ML-r2SCAN+U predicts that Bi₂NbV₃(AsO₄)₆ (P1) has a Debye temperature of 386 K.
ML-r2SCAN predicts that Rh₆NbMo (Cmmm) has a speed of sound (transverse waves) of 3.5 km/s.